Surrogate-model predictions

ML-estimated r2SCAN+rVV10 gives VTc(100) on BaZnO2(10-12) (remark: this method failed a lab check: work of separation) a work of separation of 2.65 J/m². ML-estimated r2SCAN+rVV10 predicts that Ce(001)/V-terminated SrVO3(001) (remark: this method has passed no lab check, and failed one on pairs that react) has a work of separation of 3.12 J/m². ML-estimated r2SCAN+rVV10 predicts that Fd-3m LuIr2(110) on P-3m1 Mg3Nb6O11(11-20) (remark: this method failed a lab check: work of separation) has a work of separation of 2.58 J/m². ML-estimated r2SCAN+rVV10 predicts that SrBiO3(011) on RbDyO2(0001) has a work of separation of 0.86 J/m². ML-estimated r2SCAN+rVV10 predicts that Fm-3m Cu(100) on P42/mnm RuIn3(001) (remark: this method failed a lab check: work of separation) has a work of separation of 2.23 J/m². ML-estimated r2SCAN+rVV10 gives Bi(0001)/Ti-terminated Ti2SnC(0001) (remark: this method has passed no lab check, and failed one on pairs that react) a work of separation of 1.83 J/m². ML-estimated r2SCAN+rVV10 gives Mo3Si(100) on MgS(100) (remark: this method failed a lab check: work of separation) a work of separation of 1.15 J/m². ML-estimated r2SCAN+rVV10 gives BaPd(010) on TiAl(110) a work of separation of 1.03 J/m². ML-estimated r2SCAN+rVV10 predicts that Ti(0001) on VN(110) (rock salt structure) (remark: this method has passed no lab check, and failed one on pairs that react) has a work of separation of 5.15 J/m². ML-estimated r2SCAN+rVV10 predicts that K(110)/Ti2N(110) (remark: this method has passed no lab check, and failed one on pairs that react) has a work of separation of 1.01 J/m². ML-estimated r2SCAN+rVV10 gives V3S(110) on TiSb2(101) a work of separation of 2.26 J/m². ML-estimated r2SCAN+rVV10 gives CuAl2(101) on HgF2(100) (remark: this method failed a lab check: work of separation) a work of separation of 3.37 J/m². ML-estimated r2SCAN+rVV10 gives ZrB2(0001) on SrCaGe(001) (remark: this method failed a lab check: work of separation) a work of separation of 2.29 J/m². ML-estimated r2SCAN+rVV10 gives Mg2Si(111) on Pr2O2S(0001) a work of separation of 0.86 J/m². ML-estimated r2SCAN+rVV10 predicts that Pm-3m TmTl(110) on I4/mmm Bi2O2Se(101) (remark: this method failed a lab check: work of separation) has a work of separation of 1.88 J/m². ML-estimated r2SCAN+rVV10 predicts that RhTe(10-10) on ZrSi2(010) has a work of separation of 2.07 J/m². ML-estimated r2SCAN+rVV10 predicts that KYS2(10-14) on OsP2(101) has a work of separation of 0.92 J/m². ML-estimated r2SCAN+rVV10 gives Pm-3m NiAl(110) on Fm-3m Rh(110) a work of separation of 4.1 J/m². ML-estimated r2SCAN+rVV10 gives Ta5Si3(110) on CrB(021) a work of separation of 5.46 J/m². ML-estimated r2SCAN+rVV10 predicts that Zr5Te4(110) on HoS(100) has a work of separation of 1.04 J/m². ML-estimated r2SCAN+rVV10 gives PdCoO2(01-15) on RbHoS2(0001) (remark: this method failed a lab check: work of separation) a work of separation of 0.66 J/m². ML-estimated r2SCAN+rVV10 gives Ta2Si(101) on Co2FeAl(100) a work of separation of 4.53 J/m². ML-estimated r2SCAN+rVV10 gives P63/mmc Tc(0001) on Fm-3m NiSi2(110) a work of separation of 4.08 J/m². ML-estimated r2SCAN+rVV10 gives Nb3Ge(111) on K(111) a work of separation of 0.97 J/m².